compound & symmetry & case & functional & remark & result \\
\hline
amorphous SiO₂/HfO₂ with a mixed-oxide dipole layer (75% U, 25% La) & - & - & ML-DFT (r2SCAN) & a learned potential made the glass; this method failed a lab check; the HfO2 is largely crystalline & Vth change -0.266 V \\
orthorhombic Ta₄RePt₂ & No. 65 & - & ML-DFT (r2SCAN) & - & Drude plasma frequency 4.30 eV \\
SrFeO3 & P63/mmc & O migration by the vacancy mechanism, path: the easiest & ML-r2SCAN+U on a learned potential's paths & - & migration energy 0.70 eV \\
trigonal Mg₂Rh₂Tc₂O₉ & No. 165 & (0001) face & ML-DFT (r2SCAN) & - & IP 4.76 eV \\
triclinic LaVO₄ & No. 2 & vanadium on the La site & ML-hybrid DFT (HSE06) & further charges may be stable & charge-state transition level (1+/0) referenced to the VBM 2.47 eV \\
V8CoNi9Sb3Pt27 & F-43m & - & ML-r2SCAN, quasi-harmonic to first order & - & average linear CTE at 300 K (r2SCAN) 10.0 ppm/°C \\
tetragonal ZnGeAs₂ & No. 122 & As-site C & ML-hybrid DFT (HSE06) & further charges may be stable & charge-state transition level (0/1-) referenced to the VBM 0.02 eV \\
trigonal Ba₂Ru₂F₁₁ & No. 145 & - & ML-r2SCAN+U & - & mh* 46 m0 \\
monoclinic P & No. 12 & - & ML-DFT (r2SCAN) & - & static dielectric constant ε0 5.76 \\
monoclinic Lu₄Cu₂ZnMoO₁₂ & No. 12 & - & ML-hybrid DFT (HSE06) & - & predicted energy gap 2.92 eV \\
cubic NiSbTe & No. 198 & Sb–Te exchange defect, charge: 0 & ML-r2SCAN+rVV10 & - & site-exchange energy for two neighboring atoms 0.56 eV \\
cubic KAcTe₂ & No. 225 & - & ML-r2SCAN+rVV10 & - & bulk elastic modulus 29.0 GPa \\
Se (101̄0)/RbYTe₂ (0001) [R3̄m] interface & - & - & ML-r2SCAN+rVV10 & this method failed a lab check & work of interfacial separation 0.32 J/m^2 \\
amorphous La40Se33Hf27 oxide & - & - & ML-r2SCAN+rVV10 & a learned potential made the glass & Young's modulus E 69 GPa \\
tetragonal Ta₂FeCo₃ & No. 123 & - & ML-DFT (r2SCAN) & - & Drude plasma frequency 3.65 eV \\
P2/c InTaO4(110) on F-43m ZnSe(100) & - & - & ML-r2SCAN+rVV10 with HSE06 band edges & - & valence band discontinuity ΔEv (positive if higher in the film) -2.75 eV \\
hexagonal Nd₃Mg₃AgCd₂ & No. 189 & - & ML-DFT (r2SCAN) & - & heat of formation -0.29 eV per atom \\
monoclinic SrMgPa₃O₂N₅ & No. 14 & (001) face, from the bulk band edges & ML-hybrid DFT (HSE06) & - & IP 3.18 eV \\
weberite (Na₂MgAlF₇) & - & Li interstitial & ML-r2SCAN with HSE06 band edges & further charges may be stable & charge-state transition level (1+/0) referenced to the VBM 8.40 eV \\
hexagonal Sc₃Ni₂IrSn₃ & No. 189 & - & ML-DFT (r2SCAN) & - & shear modulus G 59 GPa \\
tetragonal Mn₂FeCo₃Pd₁₂ & No. 121 & - & ML-DFT (r2SCAN) & - & heat of formation -0.15 eV per atom \\
rhombohedral BaSr₆O(PO₄)₄ & No. 155 & - & ML-DFT (r2SCAN) & - & static dielectric constant ε0 11.6 \\
triclinic P₆H₁₅F₂N & No. 2 & - & ML-r2SCAN+rVV10 & - & heat of formation -0.40 eV per atom \\
rhombohedral RbPt₂S₃ & No. 166 & interstitial Rb & ML-DD-RSH-CAM & further charges may be stable & charge-state transition level (1+/0) referenced to the VBM 2.26 eV \\